{"compound": "rhombohedral Sc₂Fe₃S₂", "space_group": "R-3m", "method": "ML-r2SCAN meta-GGA", "estimated band gap [eV]": 0.0}
{"compound": "melt-quenched amorphous gallium-arsenic-antimony-selenium (26 at.% Ga, 35 at.% As, 11 at.% Sb and 28 at.% Se)", "method": "ML-r2SCAN+rVV10", "remark": "a learned potential made the glass", "formation energy [eV/atom]": -0.2}
{"compound": "Zr3NiNb5", "space_group": "Cmcm", "method": "ML-r2SCAN meta-GGA", "resistivity at 300 K [μΩ cm]": 80}
{"compound": "orthorhombic Pd₂SrSb", "space_group": "Pmmn", "system": "neutral strontium vacancy defect (Vac_Sr), strontium-rich environment", "method": "ML-r2SCAN meta-GGA", "defect formation energy [eV]": 3.5}